{"formula": "amorphous Ge16As15Se69", "xc": "an ML model of a learned potential", "density [g/cm³]": 4.02}
{"formula": "glassy GeSeS (atomic ratio Ge:Se:S = 48:33:19)", "xc": "an ML model of a learned potential", "density [g/cm³]": 4.24}
{"formula": "glassy GeSbSeS (atomic ratio Ge:Sb:Se:S = 26:14:48:12)", "xc": "an ML model of a learned potential", "density [g/cm³]": 4.37}
{"formula": "glassy Si–Sr–Ti–O (21.4 at.% Si, 12.8 at.% Sr, 3.4 at.% Ti and 62.4 at.% O)", "xc": "an ML model of a learned potential", "density [g/cm³]": 3.21}
{"formula": "amorphous Ge47Te33S20", "xc": "an ML model of a learned potential", "density [g/cm³]": 4.76}
{"formula": "amorphous As60Mg29Al11 oxide", "xc": "an ML model of a learned potential", "density [g/cm³]": 3.46}
{"formula": "amorphous Ta47Si42Al11 oxide", "xc": "an ML model of a learned potential", "density [g/cm³]": 4.46}
{"formula": "glassy Si–Mg–Y–O (18.9 at.% Si, 15.3 at.% Mg, 5.1 at.% Y and 60.7 at.% O)", "xc": "an ML model of a learned potential", "density [g/cm³]": 3.01}
{"formula": "glassy GaTe (atomic ratio Ga:Te = 38:62)", "xc": "an ML model of a learned potential", "density [g/cm³]": 5.11}
{"formula": "amorphous Si65Y26Ta9 oxide", "xc": "an ML model of a learned potential", "density [g/cm³]": 3.48}
{"formula": "glassy GaSiSeS (atomic ratio Ga:Si:Se:S = 15:6:11:68)", "xc": "an ML model of a learned potential", "density [g/cm³]": 2.57}
{"formula": "amorphous Sb68La32 oxynitride with 20% N", "xc": "an ML model of a learned potential", "density [g/cm³]": 5.38}
{"formula": "amorphous Sb38La31Sc27Al4 oxynitride with 23% N", "xc": "an ML model of a learned potential", "density [g/cm³]": 5.17}
{"formula": "amorphous Sr57Si31Ta12 oxide", "xc": "an ML model of a learned potential", "density [g/cm³]": 4.45}
{"formula": "glassy Si–Ta–Y–O–N (24.8 at.% Si, 7.5 at.% Ta, 3.6 at.% Y, 44.9 at.% O and 19.2 at.% N)", "xc": "an ML model of a learned potential", "density [g/cm³]": 4.07}
{"formula": "glassy GeSiSbSe (atomic ratio Ge:Si:Sb:Se = 28:6:30:36)", "xc": "an ML model of a learned potential", "density [g/cm³]": 4.94}